Estimates for ideal, clean interfaces

ML-estimated r2SCAN+rVV10 predicts that P-6m2 WN(0001) on P213 PtAl(100) has a work of separation (WoS) of 4.4 J m⁻².
ML-estimated r2SCAN+rVV10 predicts that rhombohedral CuRhO2(01-12) covered by cubic MgPd(110) (remark: this method failed a lab check: work of separation) has a work of separation (WoS) of 2.3 J m⁻².
ML-estimated r2SCAN+rVV10 gives hexagonal Be(0001) covered by orthorhombic Zr3AlN(001) a work of separation (WoS) of 3.1 J m⁻².
ML-estimated r2SCAN+rVV10 gives B3 AlSb(110) covered by 3C-Ag(110) (remark: this method failed a lab check: work of separation) a work of separation (WoS) of 1.1 J m⁻².
ML-estimated r2SCAN+rVV10 gives hexagonal WS2(0001) covered by cubic La(111) (remark: this method failed a lab check: work of separation) a work of separation (WoS) of 1.3 J m⁻².
ML-estimated r2SCAN+rVV10 predicts that orthorhombic Nb2C(201) covered by inverse perovskite Ti3InN(111) has a work of separation (WoS) of 4.2 J m⁻².
ML-estimated r2SCAN+rVV10 predicts that cubic BP(111)B covered by trigonal ZrSe2(0001) has a work of separation (WoS) of 0.5 J m⁻².
ML-estimated r2SCAN+rVV10 predicts that tetragonal LaOF(100) covered by palmierite-type Ba3V2O8(0001) has a work of separation (WoS) of 0.7 J m⁻².
ML-estimated r2SCAN+rVV10 predicts that hexagonal NbN(10-11) covered by MgCu2-type HfMo2(100) has a work of separation (WoS) of 4.3 J m⁻².
ML-estimated r2SCAN+rVV10 gives cubic Cu3Au(111) covered by CsCl-type VTc(110) a work of separation (WoS) of 3.7 J m⁻².
ML-estimated r2SCAN+rVV10 predicts that cubic Rb2PtCl6(110) covered by tetragonal MnF2(110) has a work of separation (WoS) of 0.4 J m⁻².
ML-estimated r2SCAN+rVV10 predicts that cubic LaMg(100) covered by MgCu2-type HfMo2(100) has a work of separation (WoS) of 2.8 J m⁻².
ML-estimated r2SCAN+rVV10 gives tetragonal CuInS2(101) covered by trigonal ZrSe2(0001) a work of separation (WoS) of 0.3 J m⁻².
ML-estimated r2SCAN+rVV10 predicts that Fm-3m VH2(110) on P63/mmc Li3As(10-11) (remark: this method failed a lab check: work of separation) has a work of separation (WoS) of 1.3 J m⁻².
ML-estimated r2SCAN+rVV10 gives cubic LuRh2(111) covered by rhombohedral Bi(0001) a work of separation (WoS) of 1.7 J m⁻².
ML-estimated r2SCAN+rVV10 predicts that cubic RuAl(110) covered by hexagonal SrAg5(10-10) has a work of separation (WoS) of 2.2 J m⁻².